Neural-network predictions for known or invented materials (not calculations):

With ML-r²SCAN+rVV10, we obtain for Y-F-Si glass (24 at.% F and 11 at.% Si, balance Y, mass density 2.154 g cm⁻³) (remark: a learned potential made the glass) a formation energy E_f of -1.3 eV/atom.